MAX-phase Zr2InN (0001)/rhombohedral BiFeO3 (11-20) by ML-r²SCAN+rVV10 with HSE06 band edges (remark: this method failed a lab check) -> Schottky barrier to the conduction band 1.01 eV
glassy Si20.8Al12.8Mg2.9O63.6 by ML-r²SCAN (remark: a learned potential made the glass) -> formation energy per atom -2.97 eV per atom
Sr16Ta4AlGa3O32 (P-1, No. 2), gallium vacancy hopping, ion charge: 2, path: the easiest by ML-HSE06 on a learned potential's paths -> migration energy 2.56 eV
Li3Mn4CuP4 (Pccm, No. 49), V_{P} defect by ML-DD-RSH-CAM (remark: further charges may be stable) -> charge-state transition level (0/+1) referenced to the VBM 0.83 eV